Formula & Method & Remark & Barrier height for holes going from the first layer to the second layer [eV] \\
\hline
AgNbO3/KTaO3 heterostructure (substrate: SrTiO3(001)) & an ML model of a dielectric-dependent hybrid + spin-orbit coupling & this method failed a lab check & 1.06 \\
PbHfO3/LaSc0.75Al0.25O3 heterostructure (substrate: La0.5Bi0.5Ga0.25Sc0.75O3(001)) & an ML model of a dielectric-dependent hybrid + spin-orbit coupling & this method failed a lab check & 0.79 \\
β-Al0.75Ga1.25O3/β-Al0.75In0.25GaO3 on β-AlGaO3(010) & an ML model of a dielectric-dependent hybrid + spin-orbit coupling & this method failed a lab check & -0.04 \\
YScO3/Y0.5La0.5ScO3 heterostructure (substrate: SrTiO3(001)) & an ML model of a dielectric-dependent hybrid + spin-orbit coupling & this method failed a lab check & -0.05 \\
β-Al0.5In0.25Ga1.25O3/β-AlGa0.5In0.5O3 heterostructure (substrate: β-Al0.5Ga1.5O3(−201)) & an ML model of a dielectric-dependent hybrid + spin-orbit coupling & this method failed a lab check & -0.09 \\
β-AlGaO3/β-In0.5Al0.5GaO3 heterostructure (substrate: β-Al0.75In0.25GaO3(010)) & an ML model of a dielectric-dependent hybrid + spin-orbit coupling & this method failed a lab check & -0.23 \\
Pb0.5Sr0.5TiO3/YInO3 heterostructure (substrate: Sr0.5Pb0.5HfO3(001)) & an ML model of a dielectric-dependent hybrid + spin-orbit coupling & this method failed a lab check & 0.83 \\
LaScO3/BaTiO3 heterostructure (substrate: NdScO3(001)) & an ML model of a dielectric-dependent hybrid + spin-orbit coupling & this method failed a lab check & -0.32 \\
β-Al1.25Ga0.75O3/β-Al0.25In0.25Ga1.5O3 on β-AlGaO3(−201) & an ML model of a dielectric-dependent hybrid + spin-orbit coupling & this method failed a lab check & -0.48 \\
β-Ga1.75In0.25O3/β-AlGa0.5In0.5O3 heterostructure (substrate: β-Al0.75Ga1.25O3(001)) & an ML model of a dielectric-dependent hybrid + spin-orbit coupling & this method failed a lab check & -0.05 \\
Ba0.5Sr0.5Zr0.5Sn0.5O3/Ba0.5Pb0.5Zr0.5Hf0.5O3 heterostructure (substrate: Ba0.5Pb0.5Zr0.5Hf0.5O3(001)) & an ML model of a dielectric-dependent hybrid + spin-orbit coupling & this method failed a lab check & -0.91 \\
Ba0.5Ca0.5Zr0.75Hf0.25O3/BaSnO3 heterostructure (substrate: CaZrO3(001)) & an ML model of a dielectric-dependent hybrid + spin-orbit coupling & this method failed a lab check & 0.18 \\
β-Al1.25Ga0.75O3/β-Al0.5In0.25Ga1.25O3 on β-AlIn0.25Ga0.75O3(−201) & an ML model of a dielectric-dependent hybrid + spin-orbit coupling & this method failed a lab check & -0.46 \\
β-Al0.75In0.5Ga0.75O3/β-Ga2O3 on β-Ga2O3(010) & an ML model of a dielectric-dependent hybrid + spin-orbit coupling & this method failed a lab check & 0.06 \\
YLuO3/BiSc0.75Al0.25O3 heterostructure (substrate: PrScO3(001)) & an ML model of a dielectric-dependent hybrid + spin-orbit coupling & this method failed a lab check & -0.34 \\
KTaO3/KTaO3 heterostructure (substrate: CaHfO3(001)) & an ML model of a dielectric-dependent hybrid + spin-orbit coupling & this method failed a lab check & 0.00 \\
β-Ga1.5Al0.5O3/β-Al0.5In0.25Ga1.25O3 heterostructure (substrate: β-Al0.25In0.25Ga1.5O3(−201)) & an ML model of a dielectric-dependent hybrid + spin-orbit coupling & this method failed a lab check & -0.12 \\
LaGaO3/NaSbO3 heterostructure (substrate: Ba0.5Sr0.5Sn0.25Ti0.75O3(001)) & an ML model of a dielectric-dependent hybrid + spin-orbit coupling & this method failed a lab check & 0.55 \\
AgTaO3/CaHfO3 on KTaO3(001) & an ML model of a dielectric-dependent hybrid + spin-orbit coupling & this method failed a lab check & 0.97 \\
β-Al1.25In0.25Ga0.5O3/β-Al0.75In0.5Ga0.75O3 on β-Al0.75Ga1.25O3(−201) & an ML model of a dielectric-dependent hybrid + spin-orbit coupling & this method failed a lab check & -0.44 \\
PbSn0.75Zr0.25O3/LaInO3 heterostructure (substrate: SrSnO3(001)) & an ML model of a dielectric-dependent hybrid + spin-orbit coupling & this method failed a lab check & 0.48 \\
PbZrO3/Ca0.5Ba0.5HfO3 heterostructure (substrate: LaAl0.75In0.25O3(001)) & an ML model of a dielectric-dependent hybrid + spin-orbit coupling & this method failed a lab check & 1.34 \\
Ba0.5Pb0.5Hf0.75Ti0.25O3/Ba0.5Pb0.5Sn0.5Ti0.5O3 on SrZr0.75Sn0.25O3(001) & an ML model of a dielectric-dependent hybrid + spin-orbit coupling & this method failed a lab check & 0.20 \\
LaSc0.75Al0.25O3/Ba0.5Sr0.5Hf0.5Ge0.5O3 heterostructure (substrate: GdScO3(001)) & an ML model of a dielectric-dependent hybrid + spin-orbit coupling & this method failed a lab check & 0.47 \\